Approximate values from a learned model for real and hypothetical materials (not simulated directly)

- Cs6FeCuO6 (C2): ML-r2SCAN+U and PBEsol+U high-frequency dielectric constant ε∞ 4.50
- AlAuBr₃Cl(010) surface (P1): ML-r2SCAN+rVV10 IP 6.87 eV
- Cu3MgFe8O16 (P-4m2): ML-r2SCAN+U effective mass of electrons 2.62 m0
- interface between Bi(0001) and SnO₂(101): ML-r2SCAN+rVV10 with HSE06 band edges n-type barrier height -0.22 eV
- La-Y-Mg-V compound LaY₃Mg₅₆V₄ (I4/mcm): ML-r2SCAN bare plasma frequency ωpl 2.28 eV
- bismuth zinc gallium oxide Bi₁₂ZnGa₁₁O₄₈ (Cmmm): ML-HSE06 E_f -1.13 eV atom⁻¹
- Li-Bi compound LiBi₂ (Fd-3m), (311) facet: ML-r2SCAN work function 3.91 eV
- Fm-3m CaO(100) grown on Cmcm YBO₃(100), coincidence cell 2: ML-r2SCAN+rVV10 with HSE06 band edges valence band offset of the film with respect to the substrate 0.86 eV